InF3(01-12)/Ba3P2O8(0001) junction
functional: ML-r²SCAN+rVV10 with HSE06 band edges
valence offset (film less substrate): -5.26 eV

RbIO3(11-20)/hexagonal CdSe(11-20) junction
functional: ML-r²SCAN+rVV10 with HSE06 band edges
valence offset (film less substrate): -1.33 eV

MgBr2(0001)/CuCrO2(1-102) junction
functional: ML-r²SCAN+rVV10 with HSE06 band edges
valence offset (film less substrate): -2.50 eV

ZnGeP2(110)/Ba2BiSbO6(10-14) junction
functional: ML-r²SCAN+rVV10 with HSE06 band edges
valence offset (film less substrate): 1.08 eV

cubic ZnS(110)/Ta2O5(100) junction
functional: ML-r²SCAN+rVV10 with HSE06 band edges
valence offset (film less substrate): 2.25 eV

PdF4(010)/AgCd2GaS4(110) junction
functional: ML-r²SCAN+rVV10 with HSE06 band edges
valence offset (film less substrate): -1.69 eV

R-3c Ga2O3(01-12) on F-43m CdTe(111)B
functional: ML-r²SCAN+rVV10 with HSE06 band edges
valence offset (film less substrate): -2.57 eV

P4/nmm BiOCl(001) on Pbam PbZrO3(001)
functional: ML-r²SCAN+rVV10 with HSE06 band edges
valence offset (film less substrate): -2.65 eV

P41212 TeO2(101) on P63/mmc MoTe2(0001), fit 2
functional: ML-r²SCAN+rVV10 with HSE06 band edges
valence offset (film less substrate): -1.81 eV

Fm-3m LiCl(100) on Pnma NdBO3(101)
functional: ML-r²SCAN+rVV10 with HSE06 band edges
remark: 4f levels left out
valence offset (film less substrate): -0.26 eV

K3OI(100)/RuGa2(010) junction
functional: ML-r²SCAN+rVV10 with HSE06 band edges
valence offset (film less substrate): -2.03 eV

MgF2(110)/cubic ZnS(111)B junction, coincidence cell 2
functional: ML-r²SCAN+rVV10 with HSE06 band edges
valence offset (film less substrate): -4.99 eV

PbTe(100)/AgAlTe2(110) junction
functional: ML-r²SCAN+rVV10 with HSE06 band edges
valence offset (film less substrate): 0.11 eV

CuGaS2(110)/SnTe(110) junction
functional: ML-r²SCAN+rVV10 with HSE06 band edges
valence offset (film less substrate): -0.98 eV

cubic PbTiO3(100)/SrHCl(001) junction
functional: ML-r²SCAN+rVV10 with HSE06 band edges
valence offset (film less substrate): 0.94 eV

HfSiO4(101)/GeSb2Te4(0001) junction
functional: ML-r²SCAN+rVV10 with HSE06 band edges
valence offset (film less substrate): -2.32 eV